Surrogate-model predictions (not first-principles results)

When SrS2O6 (R3) is calculated with ML-r²SCAN+rVV10 shifted to the HSE06 gap, the predicted offset of the absorption onset above the band gap is 0.20 eV. We ran ML-r²SCAN on NiRh2 (No. 58) and found that its stiffness matrix element C66 is 138 GPa. When KAgBe2F6 (No. 15) is calculated with ML-HSE, the predicted SOC-corrected band gap is 5.1 eV. We ran ML-r²SCAN shifted to the HSE06 gap on AlCu2BiO4 (No. 164) and found that its no(589 nm) is 2.7. We ran ML-r²SCAN+SOC on SrHf2(P2O7)2 (No. 2) and found that its α (VB spin splitting) is 0.000 eV Å. When Dy2FeAlO6 (No. 148) is calculated with ML-r²SCAN+U shifted to the HSE06 gap, the refractive index in the long-wavelength limit is 2.0. When AmGaSeO6 (No. 163) is calculated with ML-r²SCAN, the valence-band hole effective mass within the ab plane is 9 m_e. When a LaS contact to AlN(10-10) is calculated with ML-r²SCAN with HSE06 band edges (remark: this method failed a lab check), the Schottky barrier height for holes is 3.3 eV. When LaSc2Ta2B8Pb2 (No. 164) is calculated with ML-r²SCAN, the Im ε_inter at ħω = 3 eV is 15. We ran ML-r²SCAN+rVV10 on FeSc2RuTe6 (No. 7) and found that its interband ε2 averaged over 800–2500 nm is 15. When AuHg2Sn (No. 64) is calculated with ML-r²SCAN, the inverse volume compressibility is 58 GPa. When NiPt3Al4 (No. 123) is calculated with ML-r²SCAN (remark: probably metallic, and in good metals electrons carry most of the heat), the minimum lattice contribution to the thermal conductivity is 0.9 W m-1 K-1.